| Compound | Space group | Theory | Reflectance (633 nm) [%] |
|---|---|---|---|
| Mg1 N5 Sr9 Y1 | I41/amd | ML-r²SCAN | 20 |
| Ba12 Cu10 Gd3 Pt3 Si2 | Pnma | ML-r²SCAN | 50 |
| Ba2 C1 Ge1 Sn3 | Pm | ML-r²SCAN | 46 |
| Mn4 Ti5 | P-3m1 | ML-r²SCAN | 49 |